# Output of a DFT surrogate for possibly hypothetical materials (not calculations)

TiSe2/monolayer SnS contact; ML-r²SCAN+rVV10 with HSE06 band edges (remark: this method failed a lab check); Schottky barrier to the conduction band 1.9 eV
Al(110)/monolayer PdSe2 contact; ML-r²SCAN+rVV10 with HSE06 band edges (remark: this method failed a lab check); Schottky barrier to the conduction band 0.9 eV
1T-TaSe2/monolayer BiOI contact; ML-r²SCAN+rVV10 with HSE06 band edges (remark: this method failed a lab check); Schottky barrier to the conduction band 0.2 eV
Ti(10-10)/monolayer MoS2 contact; ML-r²SCAN+rVV10 with HSE06 band edges (remark: this method failed a lab check); Schottky barrier to the conduction band 1.1 eV
Y(0001)/monolayer HfS2 contact; ML-r²SCAN+rVV10 with HSE06 band edges (remark: this method failed a lab check); Schottky barrier to the conduction band 0.3 eV
Zn(0001)/monolayer MoSi2N4 contact; ML-r²SCAN+rVV10 with HSE06 band edges (remark: this method failed a lab check); Schottky barrier to the conduction band 0.3 eV
NbS2/monolayer MoSSe (Se side down) contact; ML-r²SCAN+rVV10 with HSE06 band edges (remark: this method failed a lab check); Schottky barrier to the conduction band 1.8 eV
Rh(111)/monolayer SnS2 contact; ML-r²SCAN+rVV10 with HSE06 band edges (remark: this method failed a lab check); Schottky barrier to the conduction band 0.4 eV
monolayer h-BN on NiAl(110); ML-r²SCAN+rVV10 with HSE06 band edges (remark: this method failed a lab check); Schottky barrier to the conduction band 3.4 eV
Mg(0001)/monolayer HfS2 contact; ML-r²SCAN+rVV10 with HSE06 band edges (remark: this method failed a lab check); Schottky barrier to the conduction band 0.3 eV
monolayer BiOI on Sb(01-12); ML-r²SCAN+rVV10 with HSE06 band edges (remark: this method failed a lab check); Schottky barrier to the conduction band -0.3 eV
IrTe2/monolayer ZrS2 contact; ML-r²SCAN+rVV10 with HSE06 band edges (remark: this method failed a lab check); Schottky barrier to the conduction band 0.3 eV
Ta(100)/monolayer ZrS2 contact; ML-r²SCAN+rVV10 with HSE06 band edges (remark: this method failed a lab check); Schottky barrier to the conduction band 0.7 eV
TiSe2/monolayer MoSSe (Se side down) contact; ML-r²SCAN+rVV10 with HSE06 band edges (remark: this method failed a lab check); Schottky barrier to the conduction band 1.7 eV
VTe2/monolayer GeS contact; ML-r²SCAN+rVV10 with HSE06 band edges (remark: this method failed a lab check); Schottky barrier to the conduction band 1.7 eV
Co(10-10)/monolayer phosphorene contact; ML-r²SCAN+rVV10 with HSE06 band edges (remark: this method failed a lab check); Schottky barrier to the conduction band 0.6 eV